Within ML-DD-RSH-CAM, a substitutional C impurity at the Sb site in monoclinic AsO₃Sb (space group P2₁/c, no. 14) (remark: further charges may be stable) is found to have a transition level ε(0/-) measured down from the CBM of 2.95 eV. A substitutional N impurity at the O site in rhombohedral B₆Ba₆CaO₁₈Zr (space group R-3, no. 148) was studied in ML-r2SCAN with HSE06 band edges (remark: further charges may be stable), where its transition level ε(0/-) measured down from the CBM equals 3.75 eV. A substitutional Si impurity at the Sb site in tetragonal AlHf₂Pt₂Sb (space group I-42d, no. 122) was studied in ML-r2SCAN with HSE06 band edges (remark: further charges may be stable), where its transition level ε(0/-) measured down from the CBM equals 1.36 eV. A substitutional Li impurity at the Zn site in rhombohedral Ga₄SSb₄Zn (space group R3m, no. 160) was studied in ML-DD-RSH-CAM (remark: further charges may be stable), where its transition level ε(0/-) measured down from the CBM equals 0.85 eV. C on As's site in CaAs4 (space group P41212) was studied in ML-DD-RSH-CAM (remark: further charges may be stable), where its transition level ε(0/-) measured down from the CBM equals 0.97 eV. Within ML-HSE06, a substitutional Ni impurity at the Zn site in tetragonal zinc tantalate (space group P4₂/mnm, no. 136) (remark: further charges may be stable) is found to have a transition level ε(0/-) measured down from the CBM of 0.61 eV. Within ML-r2SCAN with HSE06 band edges, a Ge-on-Ca antisite defect in rhombohedral calcium metagermanate (space group R-3, no. 148) (remark: further charges may be stable) is found to have a transition level ε(0/-) measured down from the CBM of 0.61 eV. The H interstitial in monoclinic AsGaO₂S₂Sr (space group P2₁, no. 4) was studied in ML-r2SCAN with HSE06 band edges (remark: further charges may be stable), where its transition level ε(0/-) measured down from the CBM equals 1.37 eV. Within ML-r2SCAN with HSE06 band edges, a substitutional Ge impurity at the Fe site in cubic AlFe₄Pt₄Sb₈Te₇ (space group F-43m, no. 216) (remark: further charges may be stable) is found to have a transition level ε(0/-) measured down from the CBM of 0.47 eV. Within ML-r2SCAN with HSE06 band edges, a substitutional Mg impurity at the Si site in rhombohedral B₂CaO₆Si (space group R-3, no. 148) (remark: further charges may be stable) is found to have a transition level ε(0/-) measured down from the CBM of 6.26 eV. Within ML-HSE06, an Y monovacancy in triclinic Ba₂S₅Y₂ (space group P-1, no. 2) (remark: further charges may be stable) is found to have a transition level ε(0/-) measured down from the CBM of 1.91 eV. N on Os's site in OsAl3 (space group P42/mnm) was studied in ML-r2SCAN with HSE06 band edges (remark: further charges may be stable), where its transition level ε(0/-) measured down from the CBM equals 0.34 eV. A Mo monovacancy in hexagonal molybdenum sulfoselenide (space group P-6m2, no. 187) was studied in ML-r2SCAN+rVV10 with HSE06 band edges (remark: further charges may be stable), where its transition level ε(0/-) measured down from the CBM equals 0.27 eV. A substitutional Ir impurity at the Ge site in tetragonal As₂BeGe (space group I-42d, no. 122) was studied in ML-HSE06 (remark: further charges may be stable), where its transition level ε(0/-) measured down from the CBM equals 0.49 eV. A substitutional Zr impurity at the Se site in orthorhombic PSe₃Y (space group P2₁2₁2₁, no. 19) was studied in ML-HSE06 (remark: further charges may be stable), where its transition level ε(0/-) measured down from the CBM equals 0.47 eV. Within ML-r2SCAN with HSE06 band edges, the Zr self-interstitial in cubic O₆SiSr₂Zr (space group Fm-3m, no. 225) (remark: further charges may be stable) is found to have a transition level ε(0/-) measured down from the CBM of 0.75 eV. Within ML-r2SCAN with HSE06 band edges, Au vacancy in RaSr4Au2O8 (space group I4/mmm) (remark: further charges may be stable) is found to have a transition level ε(0/-) measured down from the CBM of 1.47 eV. A substitutional Eu impurity at the H site in monoclinic HInSe₂ (space group Cc, no. 9) was studied in ML-r2SCAN with HSE06 band edges (remark: further charges may be stable), where its transition level ε(0/-) measured down from the CBM equals 0.37 eV. The H interstitial in tetragonal BiIn₂Se₄ (space group P4/nnc, no. 126) was studied in ML-DD-RSH-CAM (remark: further charges may be stable), where its transition level ε(0/-) measured down from the CBM equals 0.90 eV. Within ML-r2SCAN+rVV10 with HSE06 band edges, Sb on Se's site in InSe (space group P63/mmc) (remark: further charges may be stable) is found to have a transition level ε(0/-) measured down from the CBM of 0.91 eV. An O monovacancy in monoclinic Cu₃H₂O₁₂Si₄ (space group C2/c, no. 15) was studied in ML-HSE06 (remark: further charges may be stable), where its transition level ε(0/-) measured down from the CBM equals 0.55 eV. A substitutional Se impurity at the F site in cubic barium difluoride (space group Fm-3m, no. 225) was studied in ML-r2SCAN with HSE06 band edges (remark: further charges may be stable), where its transition level ε(0/-) measured down from the CBM equals 3.99 eV. Within ML-DD-RSH-CAM, a substitutional Na impurity at the Ca site in triclinic CaGeO₅Zr (space group P-1, no. 2) (remark: further charges may be stable) is found to have a transition level ε(0/-) measured down from the CBM of 4.89 eV. Within ML-DD-RSH-CAM, a Ba monovacancy in orthorhombic BaCuS₂ScSe (space group Cmcm, no. 63) (remark: further charges may be stable) is found to have a transition level ε(0/-) measured down from the CBM of 1.78 eV. A S monovacancy in monoclinic ordered KYTe₁.₅S₀.₅ (space group C2, no. 5) was studied in ML-r2SCAN+rVV10 with HSE06 band edges (remark: further charges may be stable), where its transition level ε(0/-) measured down from the CBM equals 0.01 eV. Te vacancy in TeInMgO4 (space group I-4) was studied in ML-r2SCAN+rVV10 with HSE06 band edges (remark: further charges may be stable), where its transition level ε(0/-) measured down from the CBM equals 1.50 eV. Within ML-r2SCAN+rVV10 with HSE06 band edges, a substitutional Mg impurity at the Ga site in cubic gallium(III) arsenide (space group F-43m, no. 216) (remark: further charges may be stable) is found to have a transition level ε(0/-) measured down from the CBM of 1.35 eV. A substitutional Ga impurity at the Si site in cubic FeRuSiTi (space group F-43m, no. 216) was studied in ML-r2SCAN with HSE06 band edges (remark: further charges may be stable), where its transition level ε(0/-) measured down from the CBM equals 1.38 eV. Within ML-HSE06, Li vacancy in LiMg6AsSe4S4 (space group P-1) (remark: further charges may be stable) is found to have a transition level ε(0/-) measured down from the CBM of 2.11 eV. A substitutional Li impurity at the Cd site in hexagonal cadmium(II) sulfide (space group P6₃mc, no. 186) was studied in ML-r2SCAN+rVV10 with HSE06 band edges (remark: further charges may be stable), where its transition level ε(0/-) measured down from the CBM equals 1.91 eV. A substitutional Ca impurity at the Ba site in cubic AgBaF₃Hg₃S (space group P2₁3, no. 198) was studied in ML-DD-RSH-CAM (remark: further charges may be stable), where its transition level ε(0/-) measured down from the CBM equals 0.07 eV. An Au monovacancy in orthorhombic AgAuBa₄O₆ (space group Cmcm, no. 63) was studied in ML-r2SCAN with HSE06 band edges (remark: further charges may be stable), where its transition level ε(0/-) measured down from the CBM equals 2.08 eV.